Estimates from a network trained on simulations for possibly hypothetical materials:

Crystal, Symmetry, Functional, Remark, Result
Ga₄Pt₂CuSn, "R-3m, no. 166", ML-r²SCAN, -, K_0 112 GPa
Sm₂MnFeCo₂Ge₄, "P-4m2, no. 115", ML-r²SCAN, 4f levels left out, estimated bandgap energy 0.00 eV